In place of calculations or measurements, all entries below give a machine-learned model's estimate of what the named method would yield. Some random noise has been added.

For the interfacial work of separation (both surfaces relaxed, impurity retained by the one that binds it more strongly) of the bismuth (0001)/hafnium disilicide (111) (C49 type) interface after the addition of 2.00 ML of boron (remark: this method has passed no lab check, and failed one on pairs that react), estimated r²SCAN+rVV10 yields 0.7 J/m^2.
In estimated HSE06 hybrid DFT, the binding energy of the complex for neutral defects (energy released on pairing) associated with a vanadium-for-Mo substitution paired with a Bi-for-S substitution in 2H-MoS2 (P6_3/mmc) is about 0.5 eV.
Next is the defect in diamond-cubic Ge (Fd-3m) made by adding the vanadium interstitial to a monovacancy with four N substituted in its first shell, where estimated HSE06 hybrid DFT puts the incremental binding energy (separate cluster and interstitial minus the combined complex, all neutral) at 1.9 eV.
At the estimated r²SCAN+rVV10 level, the work of separation after relaxation for the tin (100)/hafnium disilicide (111) (C49 type) interface after the addition of a sheet density of 7.0e14 aluminum atoms per cm² (remark: this method has passed no lab check, and failed one on pairs that react) is 1.36 J/m^2.
As for the Zr–Cl complex (Zr_i–Cl_N) in gallium mononitride (GaN), the Eb for neutral defects (energy cost of separating the pair) with estimated HSE06 hybrid DFT comes out at -0.26 eV.
Going by estimated HSE06 hybrid DFT, the binding energy (neutral pair from neutral constituents, positive if bound) for an Au–Ni defect pair (Au_Si–Ni_Ge) in zinc-blende SiGe (ordered alloy phase) should be 0.2 eV.
The binding energy E_b (positive means attraction) for neutral pair from neutral constituents obtained with estimated HSE06 hybrid DFT for a vacancy of O next to Ni on Zr's site in ZrSiO4 (I41/amd) is 5.1 eV.
In estimated HSE06 hybrid DFT, the capture energy (drop in energy on adding one neutral interstitial to the neutral cluster) associated with the complex formed when one copper atom in an interstitial position joins a vacancy whose nearest neighbours include two Te in silicon is 2.9 eV.
Note that the estimated HSE06 hybrid DFT E_bind for neutral pair from neutral constituents (> 0 is attractive) for the sodium–manganese complex (Na_i–Mn_Si) in zinc blende SiGe (ordered alloy) is 1.01 eV.
The predicted binding energy Eb (neutral pair from neutral constituents, energy cost of separating the pair) for Sb on Si's site next to W on Si's site in zinc-blende SiGe (F-43m, an ordered alloy), using estimated HSE06 hybrid DFT, is 1.3 eV.
When an interface between rhodium silicide and silicon (001) containing aluminum occupying one Si site (remark: an idealized interface) is treated with estimated r2SCAN meta-GGA, the segregation energy (final minus initial energy as the dopant leaves the semiconductor interior for the best interface site) is about -1.8 eV.
